# Approximate values from a learned model for possibly hypothetical materials

Sr2InTaO6 [P-3m1] / ML-r2SCAN / vibrational free energy (298 K): 19 meV/atom